Estimates for ideal, clean interfaces

film of Sr3BiN(110) (Pm-3m) on B6P(10-11) (R-3m) by ML-r²SCAN+rVV10 -> work of separation 1.3 J/m^2
film of ScSe(100) (Fm-3m) on Ga(100) (Cmce) by ML-r²SCAN+rVV10 -> work of separation 1.27 J/m^2